# A fitted model's guesses for real and hypothetical materials (not calculations)

KGe2Cl5(112) slab (I4/mcm, No. 140) by ML-r²SCAN+rVV10 => surface energy 0.20 J/m2
GeS2(0001) slab (P-62c, No. 190) by ML-r²SCAN => surface energy 0.03 J/m2